Estimated by a model fitted to DFT

Task: estimate the surrogate r2SCAN+rVV10 result for Zn(0001) on VSi-ended V3Si(001) (A15 structure) (remark: this method has passed no lab check, and failed one on pairs that react).
Answer: ideal work of separation 2.75 J m⁻²

Task: estimate the surrogate r2SCAN+rVV10 result for the hcp Lu(0001)/AlB2-type YSi2(10-11) interface.
Answer: ideal work of separation 2.48 J m⁻²